- triclinic MgAl2As3S8 (P-1): ML-DFT-r2SCAN bulk modulus 19.9 GPa
- amorphous Se63As26Ga11: ML-r2SCAN+rVV10 (remark: a learned potential made the glass) density 4.49 g/cm³
- interface between Nb3Rh and α-Ga2O3 (0001): ML-DFT-r2SCAN interface energy -0.76 J/m²
- monoclinic LuGaO4 (P2/c): ML-DFT-HSE06 electronic permittivity 3.88